Neural-network predictions for real and hypothetical materials (not first-principles results):

With ML-r²SCAN+rVV10 with HSE06 band edges, we obtain for a vacancy on the sulfur sublattice (V_S) in AgScP2S6 (P-31c) (in the growth that favours it most) (remark: further charges may be stable) a midgap formation energy of 1.00 eV.
With ML-hybrid DFT (HSE06), we obtain for RbSbTeO6 (Cc) an estimated VBM–CBM gap of 4.02 eV.
With ML-r²SCAN+U, we obtain for CrAs3O9 (P21/c) (remark: without LO-TO splitting) an ω_max(Γ) of 1010 1/cm.
Calculations on a-Sn–La–O (29.4 at.% Sn, 4.8 at.% La and 65.9 at.% O) with ML-r²SCAN+rVV10 (remark: a learned potential made the glass) yield an elastic modulus (E) of 118 GPa.
Calculations on Sr3ScTl2Ga3Ge3O18 (P-1) with ML-DFT (r2SCAN) (remark: without LO-TO splitting) yield an ω_max(Γ) of 829 1/cm.
With ML-DFT (r2SCAN), we obtain for GdYO4 (P21/c) an effective mass of holes of 2.29 mₑ.
Calculations on YMgAl10Zn4Co6 (P-6m2) with ML-DFT (r2SCAN) yield a bulk modulus K of 118 GPa.
Calculations on YMg2Zn3Cu (C2/m) with ML-DFT (r2SCAN) yield a formation energy per atom of -0.23 eV/atom.
With ML-DFT (r2SCAN), we obtain for K7SrHo2B15O30 (R32) an effective mass of holes of 4.2 mₑ.
With ML-DFT (r2SCAN), we obtain for a (21-31) slab of K2MoO4 (R-3) an E_vac − E_VBM of 6.04 eV.
Calculations on a-GeSbTeSe (atomic ratio Ge:Sb:Te:Se = 23:18:26:33) with ML-r²SCAN+rVV10 (remark: a learned potential made the glass) yield an elastic modulus (E) of 20.7 GPa.
Calculations on LiYMgMoN4 (P21/c) with ML-DFT (r2SCAN) yield a low-frequency dielectric constant of 13.1.
Calculations on Ga4Ge3O12 (P-1) with ML-DD-RSH-CAM with spin-orbit coupling yield an estimated VBM–CBM gap of 5.63 eV.
Calculations on the PtBi/AlAs(001) contact with ML-DFT (r2SCAN) yield an interfacial energy γ of 0.53 J/m².
Calculations on the junction between In0.6875Al0.3125As and In0.5625Ga0.4375As grown on GaAs0.125Sb0.875(001) with ML-HSE06 with spin–orbit coupling (remark: this method failed a lab check) yield a hole barrier from In0.6875Al0.3125As into In0.5625Ga0.4375As of -0.20 eV.
With ML-PBEsol with spin–orbit coupling, we obtain for VZr2N (Cmmm) a resistivity ρ at 300 K of 32.9 μΩ cm.